Machine-learning estimates, not calculations

* β-Ga2O3 (space group C2/m), N on O's site next to Sr on Ga's site: ML-estimated hybrid DFT (HSE06) (remark: shallow levels aren't counted) (+2/+1) double donor level above the valence band 1.32 eV
* monoclinic IGZO (InGaZnO₄) (space group No. 10), complex formed by O-site As and a Ga-on-Zn antisite defect, ordered arrangement of the alloy atoms: surrogate hybrid DFT (HSE06) (remark: shallow levels aren't counted) (+4/+2) transition level above the valence band 0.71 eV
* monoclinic zirconium dioxide (space group No. 14), complex formed by Zr-site Fe and interstitial O: surrogate hybrid DFT (HSE06) (remark: shallow levels aren't counted) (−3/−4) transition level above the valence band 3.69 eV
* diamond cubic silicon (space group No. 227), complex formed by Cu in an interstitial position and H in an interstitial position: ML-predicted hybrid DFT (HSE06) (remark: shallow levels aren't counted) (+2/0) transition level above the valence band 0.04 eV
* HfO2 (space group Pca21), Fe on Hf's site next to La on Hf's site: estimated hybrid DFT (HSE06) (remark: shallow levels aren't counted) (+1/0) donor level above the valence band 0.75 eV
* rhombohedral LAO, complex formed by La-site Be and Al-site Zr: ML-estimated hybrid DFT (HSE06) (remark: shallow levels aren't counted) (+1/0) donor level above the valence band 0.58 eV
* wurtzite zinc oxide, complex formed by O-site P and a missing O atom: ML-hybrid DFT (HSE06) (remark: shallow levels aren't counted) (+3/+2) triple donor level above the valence band 0.23 eV
* cubic yttria, complex formed by O-site Cl and F in an interstitial position: ML-estimated hybrid DFT (HSE06) (remark: shallow levels aren't counted) (−1/−2) double acceptor level above the valence band 5.57 eV
* quartz-type germania, complex formed by Ge-site Ag and Ge-site Ba: surrogate hybrid DFT (HSE06) (remark: shallow levels aren't counted) (+1/0) donor level above the valence band 1.49 eV
* wurtzite AlN (space group P63mc), Ga on Al's site next to interstitial C: surrogate hybrid DFT (HSE06) (remark: shallow levels aren't counted) (−1/−2) double acceptor level above the valence band 3.89 eV
* zircon-type hafnium silicate, complex formed by Si-site Al and O-site I: ML-predicted hybrid DFT (HSE06) (remark: shallow levels aren't counted) (0/−2) transition level above the valence band 6.27 eV
* theta-aluminum oxide, complex formed by Al-site La and Al-site Nb: ML-hybrid DFT (HSE06) (remark: shallow levels aren't counted) (0/−1) acceptor level above the valence band 6.08 eV